Surrogate-model predictions

TaP (103) grown on ZnF$_{2}$ (100)
functional: ML-r2SCAN+rVV10
remark: this method failed a lab check: work of separation
work of separation: 0.98 J/m²

Na (110) grown on LaBi (100)
functional: ML-r2SCAN+rVV10
work of separation: 0.67 J/m²

CaAgAs (10$\bar{1}$0) grown on hexagonal CdS (0001)A
functional: ML-r2SCAN+rVV10
work of separation: 1.28 J/m²

TaN (10$\bar{1}$0) (P$\bar{6}$2m) grown on NbGe$_{2}$ (0001)
functional: ML-r2SCAN+rVV10
work of separation: 3.74 J/m²

LaBi (100) grown on CaMg$_{2}$N$_{2}$ (0001)
functional: ML-r2SCAN+rVV10
remark: this method failed a lab check: work of separation
work of separation: 0.82 J/m²

TaN (10$\bar{1}$0) (P$\bar{6}$m2) grown on Sr$_{2}$Nb$_{5}$O$_{9}$ (001)
functional: ML-r2SCAN+rVV10
work of separation: 2.03 J/m²

R-3m La2GeI2(0001) on F-43m GaAs(111)A
functional: ML-r2SCAN+rVV10
work of separation: 0.22 J/m²

Fm-3m Al(110) on P-3m1 La2O3(0001)
functional: ML-r2SCAN+rVV10
remark: this method failed a lab check: work of separation
work of separation: 1.06 J/m²

Fm-3m TaC(100) on P63mc CdS(11-20)
functional: ML-r2SCAN+rVV10
remark: this method failed a lab check: work of separation
work of separation: 0.93 J/m²

Ta(110) on SrO-ended SrTiO3(001) (cubic perovskite structure)
functional: ML-r2SCAN+rVV10
remark: this method failed a lab check: a work of adhesion's change between two substrates
work of separation: 1.63 J/m²

Nb$_{2}$AlC (0001) grown on Rb$_{2}$CaH$_{4}$ (001)
functional: ML-r2SCAN+rVV10
remark: this method failed a lab check: work of separation
work of separation: 0.66 J/m²

Re (10$\bar{1}$0) grown on FePt (001)
functional: ML-r2SCAN+rVV10
work of separation: 5.31 J/m²